{"formula": "tetragonal ScSiSb", "sg": "P4/nmm", "case": "(001) slab", "xc": "an ML model of the study of adsorption in HSE06 (starting from r²SCAN's structures)", "adsorption energy E_ads of COOH calculated with the HSE06 hybrid functional [eV]": -0.53}
{"formula": "orthorhombic barium boride Ba3B2", "sg": "Cmcm", "case": "(010) slab", "xc": "an ML model of the study of adsorption in HSE06 (starting from r²SCAN+rVV10's structures)", "ΔE_S* (HSE06) [eV]": -2.85}